Approximate values: calculated results with some random noise added.

According to approximate HSE06 hybrid DFT, the association energy for neutral pair from neutral constituents (> 0 is attractive) for a defect pair of a Ge substitutional on La and an Al substitutional on La in hexagonal La₂O₃ equals about 0.34 eV.
The table lists the approximate HSE06 hybrid DFT association energy for neutral pair from neutral constituents (> 0 is attractive) for a defect pair of a N substitutional on O and a Mg substitutional on Ga in beta-Ga₂O₃ (#12) as about 0.7 eV.
The association energy for neutral pair from neutral constituents (> 0 is attractive) that approximate HSE06 hybrid DFT assigns to a defect pair of a Zn substitutional on Al and an Y substitutional on Al in AlN is 0.6 eV.
If approximate HSE06 hybrid DFT is used for a defect pair of a Sr substitutional on Hf and an Al substitutional on Zr in ordered Hf₀.₅Zr₀.₅O₂ (#7, atomically ordered alloy) (remark: the host may rearrange around Al_Zr–Sr_Hf(0)), the resulting association energy for neutral pair from neutral constituents (> 0 is attractive) is 1.63 eV.
Next is P on Ge's site next to interstitial H in diamond-cubic Ge (Fd-3m), where approximate HSE06 hybrid DFT puts the association energy for neutral pair from neutral constituents (> 0 is attractive) at about 1.66 eV.
The predicted association energy for neutral pair from neutral constituents (> 0 is attractive) for a defect pair of the Ga vacancy and a Mg substitutional on Zn in InGaZnO₄ (#10, atomically ordered alloy) (remark: the host may rearrange around Mg_Zn–v_Ga(0); the host may rearrange around v_Ga(0); v_Ga can rearrange into a lower defect), using approximate HSE06 hybrid DFT, is about 0.18 eV.
Our approximate HSE06 hybrid DFT estimate of the association energy for neutral pair from neutral constituents (> 0 is attractive) for a defect pair of a H interstitial and a C substitutional on O in bixbyite In₂O₃ (#206) is about 0.42 eV.
Density functional theory with approximate HSE06 hybrid DFT puts the association energy for neutral pair from neutral constituents (> 0 is attractive) for a defect pair of a Sn substitutional on Si and a C substitutional on Si in alpha-quartz SiO₂ at 0.56 eV.
The approximate HSE06 hybrid DFT data give the association energy for neutral pair from neutral constituents (> 0 is attractive) for a defect pair of a Si substitutional on Al and a Ga substitutional on Al in alpha-Al₂O₃ (#167) as 0.84 eV.
With exchange and correlation described by approximate HSE06 hybrid DFT, the association energy for neutral pair from neutral constituents (> 0 is attractive) for Ga on Zr's site next to interstitial F in monoclinic ZrO2 (P21/c) (remark: the host may rearrange around F_i(0); F_i can rearrange into a lower defect) is 2.20 eV.
System: a defect pair of an In substitutional on Ga and a Hf substitutional on Ga in monoclinic Ga₂O₃; functional: approximate HSE06 hybrid DFT; association energy for neutral pair from neutral constituents (> 0 is attractive): about -0.3 eV.
The short answer is that the approximate HSE06 hybrid DFT association energy for neutral pair from neutral constituents (> 0 is attractive) for a defect pair of a Si substitutional on Al and a N substitutional on O in rhombohedral LaAlO₃ (#167) is 4.10 eV.
Method: approximate HSE06 hybrid DFT; property: association energy for neutral pair from neutral constituents (> 0 is attractive); structure: a defect pair of a N substitutional on O and a C substitutional on O in alpha-Al₂O₃ (#167); value: 2.36 eV.
For a defect pair of a Si substitutional on Ga and an Al substitutional on Zn in InGaZnO₄ (#10, atomically ordered alloy), the approximate HSE06 hybrid DFT association energy for neutral pair from neutral constituents (> 0 is attractive) is about -0.5 eV.
